Surrogate-model predictions

ML-DFT (r2SCAN) run on Y2In/InAlAs2(001) finished: specific interfacial energy = -1.4 J/m²
ML-hybrid DFT (HSE06) run on Br1 Cu1 Hg1 Te1 (#51), Br self-interstitial (Br_i) (remark: further charges may be stable) finished: (0/1-) CTL above the VBM = 0.7 eV
ML-DFT (r2SCAN) run on Fe1 Ga4 (#123) finished: shear modulus G = 46 GPa
ML-DFT (r2SCAN) run on glassy Y-Si-P-Ba-O (cation ratio Y:Si:P:Ba = 42:34:21:3) (remark: a learned potential made the glass) finished: static k value = 9
ML-hybrid DFT (HSE06) run on Cd1 Cs1 I1 Te1 (#156) finished: predicted bandgap = 2.3 eV
ML-r²SCAN+rVV10 run on F6 La1 Na2 Rb1 (#46) finished: heat of formation = -3.6 eV/atom
ML-DFT (r2SCAN) run on MgNiCdAg (P-3m1) finished: B0 = 87 GPa
an ML model of a learned potential run on amorphous As13Sb19Te68 finished: density = 5.9 g/cm³
ML-DFT (r2SCAN) run on Rh, isolated V solute atom finished: E_sol relative to the pure solute element = -1.7 eV
ML-r²SCAN+rVV10 run on RbCaLaCl6 (P-31c) finished: hole effective mass = 10 m₀
ML-DFT (r2SCAN) run on Ba2 Cd1 S3(013) (#62) finished: surface energy γ = 0.5 J/m²
ML-DD-RSH-CAM run on As27 B26 Ga1 (#216), B vacancy (VB) (remark: further charges may be stable) finished: (0/1-) CTL above the VBM = 0.6 eV
ML-DFT (r2SCAN) run on Ba1 Nb2 O4 (#57) finished: electron band mass = 1.2 m₀
an ML model of a dielectric-dependent hybrid + spin-orbit coupling run on KNbO3/Ca0.5Pb0.5Hf0.25Ge0.75O3 on LaGaO3(001) (remark: this method failed a lab check) finished: conduction band lineup (Ca0.5Pb0.5Hf0.25Ge0.75O3 measured from KNbO3) = 1.7 eV
ML-DFT (r2SCAN) run on Au14 F49 O15 P1 (#166) finished: heat of formation = -1.0 eV/atom
ML-r²SCAN+D4 run on Li2 N2 Ti1 (#164), neutral N vacancy (VN), N-rich growth conditions finished: formation energy = 3.2 eV
ML-r²SCAN with HSE06 band edges run on ReSi/F-terminated diamond(110) (remark: this method failed a lab check) finished: n-SBH = 1.1 eV
ML-DFT (r2SCAN) run on Ba1 Fe4 O8 Sr1(11-20) (#185), from the bulk band edges finished: VBM depth below vacuum = 5.9 eV
ML-DFT (r2SCAN) run on Cu3 Sb4 Tb3 (#220) (remark: without LO-TO splitting) finished: maximum zone-center phonon frequency (no LO-TO splitting) = 201 1/cm
an ML model of the study of adsorption in HSE06+D4 (starting from r²SCAN's structures) run on Fr2MnCl6 (P1), (100) surface finished: CO adsorption energy (HSE06+D4) = -0.2 eV
ML-DFT (r2SCAN) run on As1 Cl1 Ni2 (#166) finished: heat of formation = -0.4 eV/atom
ML-HSE06 + spin-orbit coupling run on Zn0.6875Cd0.3125S0.8125Se0.1875/MgSe0.125S0.875 interface on a (110) GaAs substrate (remark: this method failed a lab check) finished: conduction band lineup (MgS0.875Se0.125 measured from Zn0.6875Cd0.3125S0.8125Se0.1875) = 0.9 eV
ML-DFT (r2SCAN) run on Lu2 O7 V3(12-1) (#12) finished: WF = 3.4 eV
ML-r²SCAN+rVV10 with HSE06 band edges run on F-43m GaAs(110) on I4/mcm KN3(112) finished: valence band lineup (GaAs measured from KN3) = 2.6 eV
an ML model of a learned potential run on glassy aluminum-germanium-selenium (12 at.% Al, 40 at.% Ge and 48 at.% Se) finished: density = 4.4 g/cm³
ML-DFT (r2SCAN) run on Ti3Ni/a-HfO2, interfacial oxygen 7 nm⁻² (remark: a learned potential made the glass; this method failed a lab check) finished: effective workfunction Φ_eff = 3.6 eV
ML-DFT (r2SCAN) run on Au1 Mg2 Pt3(151) (#65) finished: WF = 4.6 eV
ML-DFT (r2SCAN) run on Ru3Au/a-HfO2 (remark: a learned potential made the glass; this method failed a lab check) finished: effective workfunction Φ_eff = 4.5 eV
ML-hybrid DFT (HSE06) run on Al1 Ga1 O4 Rb2 (#164), substitutional Ba on the Rb site (BaRb) (remark: further charges may be stable) finished: (1+/0) CTL above the VBM = 4.7 eV
ML-DFT (r2SCAN) run on Au1 I3 (#12) finished: ε_elec from r2SCAN = 10
ML-r²SCAN+rVV10 run on Al1 Ga1 Mg1 N4 Si1 (#7) finished: electron band mass = 0.3 m₀
ML-DFT (r2SCAN) run on Be4 N4 Si1 (#25), at T = 300 K finished: κ_lat without phonon-isotope scattering = 65 W m-1 K-1